Estimates for ideal, clean interfaces

Formula & Theory & Remark & Result \\
\hline
titanium (101̄0) [P6₃/mmc]/diniobium carbide (100) [Pnma] interface & surrogate r²SCAN+rVV10 & - & separation work 4.7 J m-2 \\
iridium (111) [Fm3̄m]/CuBSe₂ (103) [I4̄2d] interface & surrogate r²SCAN+rVV10 & this method failed a lab check: work of separation & separation work 1.8 J m-2 \\
HZO (001) [P2₁] [ferroelectric hafnia (100)]/praseodymium oxysulfide (0001) [P3̄m1] interface & surrogate r²SCAN+rVV10 & - & separation work 1.4 J m-2 \\
PtTe (0001) [R3̄m]/NdZn (111) [Pm3̄m] interface & surrogate r²SCAN+rVV10 & - & separation work 2 J m-2 \\
YCu₅ (0001) [P6/mmm]/Bi₃Se₄ (0001) [R3̄m] interface & surrogate r²SCAN+rVV10 & - & separation work 2.1 J m-2 \\
molybdenum dioxide (010) [P2₁/c]/barium antimonate (112̄0) [P3̄1m] interface & surrogate r²SCAN+rVV10 & this method failed a lab check: work of separation & separation work 2 J m-2 \\
tantalum nitride (112̄0) [P6̄2m]/V₈N (100) [P4₂/mnm] interface & surrogate r²SCAN+rVV10 & - & separation work 5.4 J m-2 \\
TbHg (100) [Pm3̄m]/niobium diarsenide (001) [C2/m] interface & surrogate r²SCAN+rVV10 & - & separation work 3.5 J m-2 \\
SrTl (100) [Pm3̄m]/hafnium nitride (100) [Fm3̄m] interface & surrogate r²SCAN+rVV10 & - & separation work 1.4 J m-2 \\
zirconium diboride (112̄0) [P6/mmm]/tungsten (100) [Pm3̄n] interface & surrogate r²SCAN+rVV10 & - & separation work 5.1 J m-2 \\
Fm-3m LaH2(111) on Pm-3m BaZrO3(100) & surrogate r²SCAN+rVV10 & this method failed a lab check: work of separation & separation work 1 J m-2 \\
ruthenium aluminide (110)/fluorite-structured nickel disilicide (111) & surrogate r²SCAN+rVV10 & this method has passed no lab check, and failed one on pairs that react & ideal work of separation (W_sep) 3.6 J m-2 \\